Surrogate-model predictions

Pm-3m TiRe(110)/P6_3/mcm Hf5Ge3(10-10) / ML-r2SCAN+rVV10 / work per unit area to separate the interface into two free surfaces: 5.12 J m-2
P-6m2 LiPd(10-11)/Pm-3m NbIr3(111) / ML-r2SCAN+rVV10 / work per unit area to separate the interface into two free surfaces: 3.65 J m-2
Sb(0001) on PbO(001) (litharge structure) / ML-r2SCAN+rVV10 (remark: this method failed a lab check: a work of adhesion's change between two substrates) / reversible work per unit area to separate the interface into two free surfaces: 0.29 J m-2
Pm-3m HfIr3(111)/P-6m2 WC(10-10) / ML-r2SCAN+rVV10 / work per unit area to separate the interface into two free surfaces: 5.11 J m-2
Fm-3m CaS(100)/Pm-3m BaZrO3(110) / ML-r2SCAN+rVV10 / work per unit area to separate the interface into two free surfaces: 0.83 J m-2
P6_322 Ni3N(10-11)/P4_2/mnm TaO2(110) / ML-r2SCAN+rVV10 / work per unit area to separate the interface into two free surfaces: 2.38 J m-2
Pm-3m Pd3Sn(111)/Fm-3m Ca(110) / ML-r2SCAN+rVV10 / work per unit area to separate the interface into two free surfaces: 2.21 J m-2
P4/mmm CoPt(101) on P63/mmc Ti(0001) / ML-r2SCAN+rVV10 / work per unit area to separate the interface into two free surfaces: 5.46 J m-2
Au(001) on top of Al2O3(11−20) (corundum type) / ML-r2SCAN+rVV10 (remark: this method failed a lab check: a work of adhesion's change between two substrates) / reversible work per unit area to separate the interface into two free surfaces: 0.76 J m-2
I4_1md NbAs(001)/I4/mmm K2MgH4(001) / ML-r2SCAN+rVV10 (remark: this method failed a lab check: work of separation) / work per unit area to separate the interface into two free surfaces: 0.45 J m-2
P63/mmc Ti3AlC2(0001) on Pm-3m K3OI(100) / ML-r2SCAN+rVV10 (remark: this method failed a lab check: work of separation) / work per unit area to separate the interface into two free surfaces: 2.32 J m-2
P-3m1 MgAl2C2(0001)/P-3m1 BaMg2P2(0001) / ML-r2SCAN+rVV10 / work per unit area to separate the interface into two free surfaces: 0.85 J m-2
V(110) on top of CrB-type TaB(101) / ML-r2SCAN+rVV10 (remark: this method has passed no lab check, and failed one on pairs that react) / reversible work per unit area to separate the interface into two free surfaces: 4.74 J m-2
Fm-3m Ni(111)/Fddd TiSi2(111) / ML-r2SCAN+rVV10 / work per unit area to separate the interface into two free surfaces: 3.62 J m-2
P6_3/mmc LaSeF(10-10)/Fm-3m NaCl(100) / ML-r2SCAN+rVV10 / work per unit area to separate the interface into two free surfaces: 0.21 J m-2
P4/mmm MnPt(001)/P4mm PbTiO3(100) / ML-r2SCAN+rVV10 (remark: this method failed a lab check: work of separation) / work per unit area to separate the interface into two free surfaces: 2.29 J m-2
P6_3/mmc Mg(10-11)/P6_3/mmc MnTe(10-10) / ML-r2SCAN+rVV10 (remark: this method failed a lab check: work of separation) / work per unit area to separate the interface into two free surfaces: 0.94 J m-2
I-42d CuGaSe2(110)/R-3m RbTmS2(0001) / ML-r2SCAN+rVV10 / work per unit area to separate the interface into two free surfaces: 0.23 J m-2
Fm-3m Ni(110)/P4/mcc TaTe4(100) / ML-r2SCAN+rVV10 / work per unit area to separate the interface into two free surfaces: 2.08 J m-2
P42/mnm MoO2(100) on Fm-3m Ar(110) / ML-r2SCAN+rVV10 (remark: this method failed a lab check: work of separation) / work per unit area to separate the interface into two free surfaces: 0.17 J m-2
Pm-3m PrCd(110)/C2/m Pt3Si(10-1) / ML-r2SCAN+rVV10 / work per unit area to separate the interface into two free surfaces: 3.41 J m-2
Fd-3m PrPt2(100)/I4_1/a BaWO4(001) / ML-r2SCAN+rVV10 (remark: this method failed a lab check: work of separation) / work per unit area to separate the interface into two free surfaces: 1.3 J m-2
R-3c Cr2O3(01-12) on R-3c InF3(10-14) / ML-r2SCAN+rVV10 / work per unit area to separate the interface into two free surfaces: 1.63 J m-2
R-3m As(0001) on Pm-3m NbIr3(100) / ML-r2SCAN+rVV10 / work per unit area to separate the interface into two free surfaces: 2.87 J m-2
P63/mmc La(0001) on Cmcm ZrSi2(001) / ML-r2SCAN+rVV10 / work per unit area to separate the interface into two free surfaces: 2.62 J m-2
I4/mmm Ba2ZrO4(001) on R-3m Ba2PCl(10-14) / ML-r2SCAN+rVV10 / work per unit area to separate the interface into two free surfaces: 0.53 J m-2
I4/mmm ZrAl3(101)/R-3m KSmS2(10-14) / ML-r2SCAN+rVV10 (remark: this method failed a lab check: work of separation) / work per unit area to separate the interface into two free surfaces: 1.05 J m-2
P63/mmc NbSe2(0001) on P6/mmm ThIr5(0001) / ML-r2SCAN+rVV10 / work per unit area to separate the interface into two free surfaces: 2.27 J m-2
P4/mbm V3B2(100)/Fm-3m CaSe(100) / ML-r2SCAN+rVV10 (remark: this method failed a lab check: work of separation) / work per unit area to separate the interface into two free surfaces: 1.71 J m-2
P-4m2 Ga2AsP(001) [zincblende (100)] on C2/m Al2O3(100) / ML-r2SCAN+rVV10 / work per unit area to separate the interface into two free surfaces: 0.53 J m-2
I4/mcm Ta2Ni(211)/R-3c Ni3C(11-23) / ML-r2SCAN+rVV10 / work per unit area to separate the interface into two free surfaces: 5.86 J m-2
Fm-3m Ir(111)/P6_3/mmc PdTe(10-10) / ML-r2SCAN+rVV10 / work per unit area to separate the interface into two free surfaces: 2.33 J m-2